Task: estimate the ML-r2SCAN+rVV10 result for Nd₅YP₆ (001) (C2/m).
Answer: WF 3.24 eV

Q: What does ML-r2SCAN+U give for CaVFe₃Cu₄O₇ (P2₁/c)?
A: The effective mass of holes is 5.2 m_e.

Task: estimate the ML-HSE06 result for La2NiSn2 (C2/m).
Answer: predicted energy band gap 0.00 eV

Q: What does ML-HSE06 give for silver aluminum telluride (110) (I4/mcm) (from the bulk band edges)?
A: The ionization potential is 5.10 eV.

Task: estimate the ML-r2SCAN result for rubidium dichromate (P2₁/c).
Answer: high-frequency relative permittivity 2.83

Q: What does ML-r2SCAN+U give for Sr₂CaMn₆O₉ (123) (Immm) (from the bulk band edges)?
A: The ionization potential is 3.68 eV.

Task: estimate the ML-r2SCAN result for MgAl₄P₄Te (I-4).
Answer: high-frequency dielectric constant ε∞ (r2SCAN) 7.28

Task: estimate the ML-r2SCAN result for NbTcBe4 (P63mc).
Answer: modulus of rigidity (G) 155 GPa

Task: estimate the ML-r2SCAN+rVV10 with HSE06 band edges result for a NiAl(110)/orthorhombic perovskite-type YAlO₃(100) stack.
Answer: Ec − EF at the interface 3.15 eV

Q: What does ML-r2SCAN+rVV10 give for CsK₃Sc₄Zn₄Te₁₂ (041) (Cmcm)?
A: The surface energy σ is 0.45 J/m².

Task: estimate the ML model of the study of adsorption in HSE06+D4 (starting from r2SCAN's structures) result for the (100) surface of MnLaGaO4 (I4mm).
Answer: ΔE_ads of F (HSE06-D4) -1.14 eV

Q: What does ML-HSE06 give for Be₄Zn₃HgSe₈ (P6₃mc)?
A: The high-frequency relative permittivity is 6.20.